compound; symmetry; case; method; remark; trap level Et − Ev (−1/0) [eV]
ScMoN3; P21/m; Mo vacancy; ML-r2SCAN with HSE06 band edges; further charges may be stable; 1.93